Ga(010) on TaSi2(0001) (C40 structure) was studied in ML-r2SCAN+rVV10 (remark: this method failed a lab check), where its work of interfacial separation per unit area equals 2.51 J m⁻².

The (121) surface of Cu2MgO3 (Pmmn) (from the bulk band edges) was studied in ML-HSE06, where its ionization potential equals 6.04 eV.

Within an ML model of a dielectric-dependent hybrid with spin–orbit coupling, β-Al1.5Ga0.5O3/β-Ga2O3 on β-In0.5Ga1.5O3(010) (remark: this method failed a lab check) is found to have a CBM of β-Ga<sub>2</sub>O<sub>3</sub> relative to β-Al<sub>1.5</sub>Ga<sub>0.5</sub>O<sub>3</sub> of -1.35 eV.

the CsHg<sub>5</sub>Cl<sub>11</sub> homobilayer was studied in ML-r2SCAN+rVV10 (remark: this method failed a lab check), where its separation work equals 0.375 J m⁻².